Learned estimates of DFT results for materials that may not exist (not simulated directly):

| formula | method | remark | dielectric constant κ (static) |
|---|---|---|---|
| amorphous (ZrO2)0.717(TiO2)0.196(B2O3)0.087 | ML-r²SCAN | a learned potential made the glass | 21.2 |
| amorphous (MgO)0.372(HfO2)0.346(Al2O3)0.141(La2O3)0.141 | ML-r²SCAN | a learned potential made the glass | 16.3 |
| amorphous (SiO2)0.621(MgO)0.326(Al2O3)0.053 | ML-r²SCAN | a learned potential made the glass | 6.02 |
| amorphous (Ta2O5)0.724(SiO2)0.207(PbO)0.069 | ML-r²SCAN | a learned potential made the glass | 16.3 |
| amorphous (Y2O3)0.368(B2O3)0.232(BaO)0.4 | ML-r²SCAN | a learned potential made the glass | 13.9 |
| amorphous (SnO2)0.692(Nb2O5)0.081(ZrO2)0.151(TiO2)0.076 | ML-r²SCAN | a learned potential made the glass | 17.0 |
| amorphous Hf37Si27Al23Zr13 oxide | ML-r²SCAN | a learned potential made the glass | 11.9 |
| amorphous Si42As21Se37 | ML-r²SCAN | a learned potential made the glass | 8.9 |